Properties predicted by machine learning for known or invented materials.

| Formula | Space group | System | Theory | Result |
|---|---|---|---|---|
| Cu$_2$Ni$_3$Au$_2$F$_7$ | Immm, #71 | - | ML-r²SCAN | mean imaginary part of the interband dielectric function from 800 to 2500 nm 4.4 |
| P$_2$O$_5$ | P4$_1$2$_1$2, #92 | for T = 300 K | ML-r²SCAN | volumetric specific heat at constant volume 2.09 MJ/(m³ K) |